Machine-learning estimates, not calculations

InGaAs2 (P-4m2), Pt migration by the interstitial mechanism, ordered zinc-blende, charge 0; estimated DFT-r2SCAN; migration barrier: 0.63 eV